Surrogate-model predictions

ML-predicted hybrid DFT (HSE06) predicts that a N–Sn defect pair (NO–SnGa) in monoclinic gallium sesquioxide has an E<sub>bind</sub> for (N<sub>O</sub>–Sn<sub>Ga</sub>)<sup>•</sup> formed from N<sub>O</sub><sup>×</sup> + Sn<sub>Ga</sub><sup>•</sup> (positive = bound) of -0.01 eV.
surrogate hybrid DFT (HSE06) gives a Ca–Sn defect pair (CaMo–SnMo) in molybdenite (moly disulfide) (space group P6<sub>3</sub>/mmc, No. 194) an E<sub>bind</sub> for (Ca<sub>Mo</sub>–Sn<sub>Mo</sub>)′′′ formed from Ca<sub>Mo</sub>′′ + Sn<sub>Mo</sub>′ (positive = bound) of -0.44 eV.
estimated hybrid DFT (HSE06) predicts that a Fe–Li defect pair (Fe<sub>Ti</sub>–Li<sub>i</sub>) in tetragonal strontium titanium trioxide (space group I4/mcm, No. 140) has an E<sub>bind</sub> for neutral defects (positive = bound) of 2.64 eV.
ML-predicted hybrid DFT (HSE06) predicts that a P–Cu defect pair (P<sub>Si</sub>–Cu<sub>i</sub>) in zinc blende SiGe (an ordered alloy) (remark: shallow levels aren't counted) has a trap level E<sub>t</sub> − E<sub>v</sub> (0/2+) of 0.56 eV.